Surrogate-model predictions for known or invented materials (not calculations)

Calculations on monoclinic RbNaMgBr₄ (P2₁/c, No. 14) with ML-DFT (r2SCAN) yield an ε∞ (r2SCAN) of 2.70.

Calculations on KYP2O7 (P21/m) with ML-DFT (r2SCAN) yield an ε∞ (r2SCAN) of 2.50.

Calculations on monoclinic LaNb₃Al₇Ga₁₄O₃₄ (C2/m, No. 12) with ML-HSE06, on the structure from r2SCANh yield an optical dielectric constant ε∞ calculated with HSE06 of 3.97.

Calculations on orthorhombic CaZnOSe (Cmc2₁, No. 36) with ML-hybrid DFT (HSE06) yield an optical dielectric constant of 4.60.

With ML-DFT (r2SCAN), we obtain for orthorhombic Zn₃SeS₂ (Immm, No. 71) an optical dielectric constant of 7.97.

With ML-r2SCAN+rVV10 and HSE06, we obtain for CuGe(NH3)2(OH)6 (P-1) an optical dielectric constant of 2.54.

With ML-DFT (r2SCAN), we obtain for orthorhombic K₅Ga₅Sn₃Pd₂O₂₀ (Pmc2₁, No. 26) an ε∞ (r2SCAN) of 3.73.

Calculations on trigonal Na₂CdSeS (P3m1, No. 156) with ML-DFT (r2SCAN) yield an optical dielectric constant of 4.83.

Calculations on orthorhombic calcium hydride (Pnma, No. 62) with ML-DFT (r2SCAN) yield an optical dielectric constant of 4.11.

With ML-DFT (r2SCAN), we obtain for Mg4CdS5 (C2/m) an ε∞ (r2SCAN) of 5.38.

With ML-DFT (r2SCAN), we obtain for orthorhombic Sc₂HfO₅ (Cmcm, No. 63) an ε∞ (r2SCAN) of 3.86.

Calculations on orthorhombic LaSeI (Pnma, No. 62) with ML-DFT (r2SCAN) yield an ε∞ (r2SCAN) of 6.32.